Surrogate-model predictions

- hexagonal La2O3 (space group P-3m1), Al substituting for La next to an interstitial Ni atom: surrogate HSE06 binding energy (positive if they attract) (Fermi level at the conduction band's bottom) 0.51 eV